ML-r2SCAN predicts that Ta₃Zn on HfSiO₄ (remark: a learned potential made the glass; this method failed a lab check) has an effective work function of 4.13 eV.
ML-r2SCAN predicts that Na₃Sc₂InSe₆ [C2/m, no. 12] has a predicted band gap of 1.63 eV.